# Predictions of a model fitted to DFT for real and hypothetical materials (not first-principles results)

With ML-r2SCAN+U, we obtain for the (201) face of Ni$_2$YO$_2$(BO$_3$) (Pbam) (from the bulk band edges) an ionization potential of 5.54 eV.
With ML-DFT (r2SCAN), we obtain for the (110) face of Na$_3$Ga$_3$Te$_2$O$_{12}$ garnet (from the bulk band edges) an ionization potential of 7.31 eV.
Calculations on the (101) surface of YMgAlSiO6 (Ibca) (from the bulk band edges) with ML-hybrid DFT (HSE06) yield an ionization potential of 6.91 eV.
With ML-r2SCAN+rVV10, we obtain for the (100) face of NdBi$_3$S$_6$ (P2$_1$/m) (from the bulk band edges) (remark: 4f levels left out) an ionization potential of 5.28 eV.